Surrogate-model predictions

We ran ML-estimated hybrid DFT (HSE06) on the Ag–Cu complex (Ag<sub>Ti</sub>–Cu<sub>i</sub>) in rutile TiO<sub>2</sub> (remark: shallow levels aren't counted) and found that its (2+/+) double donor level above the valence band is 0.48 eV.
When the Te–vacancy complex (Te<sub>C</sub>–V<sub>C</sub>) in 4H-SiC (P6<sub>3</sub>mc, #186) is calculated with surrogate hybrid DFT (HSE06), the complex binding energy (positive means attraction) for Te<sub>C</sub><sup>2+</sup> + V<sub>C</sub><sup>+</sup> -> (Te<sub>C</sub>-V<sub>C</sub>)<sup>3+</sup> is 0.68 eV.
When the Al–Cl complex (Al<sub>C</sub>–Cl<sub>i</sub>) in C (Fd-3m, #227) is calculated with ML-hybrid DFT (HSE06), the complex binding energy (positive means attraction) for Al<sub>C</sub><sup>0</sup> + Cl<sub>i</sub><sup>+</sup> -> (Al<sub>C</sub>-Cl<sub>i</sub>)<sup>+</sup> is 1.77 eV.
When the O–P complex (O<sub>P</sub>–P<sub>i</sub>) in cubic GaP is calculated with ML-estimated hybrid DFT (HSE06), the complex binding energy (positive means attraction) for O<sub>P</sub><sup>+</sup> + P<sub>i</sub><sup>+</sup> -> (O<sub>P</sub>-P<sub>i</sub>)<sup>2+</sup> is 0.52 eV.
We ran ML-estimated hybrid DFT (HSE06) on the Zn–Na complex (Zn<sub>Si</sub>–Na<sub>i</sub>) in alpha-quartz SiO<sub>2</sub> (P3<sub>2</sub>21, #154) and found that its complex binding energy (positive means attraction) for Fermi energy at the conduction band edge is 0.63 eV.
When the F–Be complex (F<sub>O</sub>–Be<sub>i</sub>) in hexagonal La<sub>2</sub>O<sub>3</sub> is calculated with surrogate hybrid DFT (HSE06) (remark: shallow levels aren't counted), the (+/-) transition level below the conduction band is 0.44 eV.
When interstitial vanadium diffusion in AlN (P6<sub>3</sub>mc, #186) (wurtzite, q=+1) is calculated with ML-DFT (r2SCAN), the migration barrier is 2.41 eV.
When the Ag–H complex (Ag<sub>Al</sub>–H<sub>i</sub>) in theta-Al<sub>2</sub>O<sub>3</sub> is calculated with surrogate hybrid DFT (HSE06), the complex binding energy (positive means attraction) for Ag<sub>Al</sub><sup>-</sup> + H<sub>i</sub><sup>+</sup> -> (Ag<sub>Al</sub>-H<sub>i</sub>)<sup>0</sup> is 1.22 eV.
When the Nb–Zr complex (Nb<sub>Si</sub>–Zr<sub>Si</sub>) in β-Si<sub>3</sub>N<sub>4</sub> is calculated with ML-hybrid DFT (HSE06) (remark: shallow levels aren't counted), the (+/0) donor level above the valence band is 3 eV.
When P migration by the interstitial mechanism in GeO2 (P3121) (α-quartz, charge +1) is calculated with surrogate DFT (r2SCAN), the migration barrier is 1.37 eV.
We ran ML-hybrid DFT (HSE06) on interstitial Sb (Sb<sub>i</sub>) diffusion in CdTe (F-43m, #216) (zinc-blende, q=-1) and found that its migration barrier is 0.69 eV.
When the Cd–P complex (Cd<sub>Hf</sub>–P<sub>O</sub>) in ordered Hf<sub>0.5</sub>Zr<sub>0.5</sub>O<sub>2</sub> (Pc, #7) (ordered arrangement of the alloy atoms) is calculated with estimated hybrid DFT (HSE06) (remark: shallow levels aren't counted), the (+/-) transition level above the valence band is 3.08 eV.